Surrogate-model predictions

ML-predicted hybrid DFT (HSE06) gives the Al(Hf)–Hf(Zr) pair in monoclinic HfZrO4 in No. 7 (ordered arrangement of the alloy atoms) a binding energy of the complex for Al(Hf)[−] + Hf(Zr)[2−] -> (Al(Hf)-Hf(Zr))[3−] (positive means attraction) of 0.03 eV. ML-hybrid DFT (HSE06) predicts that F on N's site next to Si on N's site in wurtzite GaN in P63mc (remark: shallow levels aren't counted) has a charge-state transition level (−/+) referenced to the VBM of 2.89 eV. ML-predicted hybrid DFT (HSE06) predicts that the Cl(O)–N(O) pair in alpha-quartz GeO2 in No. 152 has a binding energy of the complex for Cl(O)[+] + N(O)[−] -> (Cl(O)-N(O))[0] (positive means attraction) of 1.45 eV. estimated hybrid DFT (HSE06) gives the Li(Al)–P(N) pair in AlN a binding energy of the complex for neutral pair from neutral constituents (positive means attraction) of 2.47 eV. estimated hybrid DFT (HSE06) predicts that interstitial Cu next to interstitial H in zinc-blende AlAs in F-43m has a binding energy of the complex for Cu(i)[+] + H(i)[+] -> (Cu(i)-H(i))[2+] (positive means attraction) of -0.18 eV. surrogate DFT (r2SCAN) gives Zn migration by the interstitial mechanism in ZrSiO4 in I41/amd (zircon-type, charge 0) a migration barrier of 0.33 eV. ML-predicted hybrid DFT (HSE06) predicts that the Ti(Hf)–W(Hf) pair in orthorhombic HfO2 in No. 29 has a binding energy of the complex for neutral pair from neutral constituents (positive means attraction) of 0.13 eV. ML-predicted hybrid DFT (HSE06) gives the V(Si)–Be(i) pair in low quartz (SiO2) a binding energy of the complex for V(Si)[−] + Be(i)[2+] -> (V(Si)-Be(i))[+] (positive means attraction) of 4.95 eV. ML-DFT (r2SCAN) predicts that interstitial Si (Si(i)) diffusion in GaP (q=+2) has a migration barrier of 1.24 eV. ML-estimated DFT (r2SCAN) predicts that interstitial Co (Co(i)) diffusion in 3C-SiC (q=0) has a migration barrier of 1.59 eV. ML-hybrid DFT (HSE06) gives Li on Al's site next to interstitial Co in alpha-Al2O3 in R-3c (remark: shallow levels aren't counted) a charge-state transition level (3−/2−) referenced to the VBM of 7.95 eV. estimated hybrid DFT (HSE06) predicts that the Be(B)–Y(B) pair in h-BN in No. 194 has a binding energy of the complex for Be(B)[−] + Y(B)[+] -> (Be(B)-Y(B))[0] (positive means attraction) of 1.55 eV.